A fitted model's guesses

When the (111) surface of Y4SiSe3 (Pm-3m) is calculated with ML-DFT-r2SCAN, the E_surf is 1.0 J m-2.
We ran ML-DFT-r2SCAN on a (11-21) slab of Ag7 In12 Sc12 Zn1 (P-62m) and found that its E_surf is 1.1 J m-2.
We ran ML-DFT-r2SCAN on a (110) slab of As27 Ga26 Mo1 (F-43m) and found that its E_surf is 0.7 J m-2.
We ran ML-DFT-PBEsol on a (100) slab of Al3 Ge2 Pt6 Zn1 (P21) and found that its E_surf is 1.1 J m-2.
When a (10-11) slab of Ge1 Hf1 O6 Sn1 (P312) is calculated with ML-DFT-r2SCAN, the E_surf is 1.4 J m-2.
When a (100) slab of Pd7 Si5 (C2/m) is calculated with ML-DFT-r2SCAN, the E_surf is 1.1 J m-2.
When a (001) slab of Ca1 Mn1 P2 Zn1 (P2/m) is calculated with ML-DFT-r2SCAN, the E_surf is 0.7 J m-2.
When the (210) surface of ScTiGaTePd2 (Pnma) is calculated with ML-DFT-r2SCAN, the E_surf is 1.1 J m-2.
We ran ML-DFT-r2SCAN on a (118) slab of Al1 B4 Cr4 (Immm) and found that its E_surf is 2.7 J m-2.
When a (001) slab of As1 Hg2 Lu2 Na1 S4 (C2/m) is calculated with ML-DFT-r2SCAN, the E_surf is 0.3 J m-2.
We ran ML-DFT-PBEsol on a (211) slab of Co2 Er1 Si1 (Fm-3m) and found that its E_surf is 1.6 J m-2.
When a (010) slab of Sc2 Si5 W4 (Ibam) is calculated with ML-DFT-r2SCAN, the E_surf is 2.1 J m-2.
We ran ML-r2SCAN+rVV10 on the (100) surface of ZrMo7 (P4/mmm) and found that its E_surf is 3.1 J m-2.
We ran ML-r2SCAN+rVV10 on a (001) slab of Cs8 F1 H7 O4 Se3 (Pm) and found that its E_surf is 0.2 J m-2.
When a (111) slab of C1 S2 Ta3 (P4132) is calculated with ML-r2SCAN+rVV10, the E_surf is 1.8 J m-2.
When a (110) slab of Al8 La5 O24 Sr3 (Pm-3m) is calculated with ML-r2SCAN+rVV10, the E_surf is 1.7 J m-2.